Properties predicted by machine learning (not simulated directly).

We ran ML-r2SCAN+rVV10 shifted to the HSE06 gap on CsAuBr4 (space group C2/c) and found that its 589 nm birefringence is 0.5.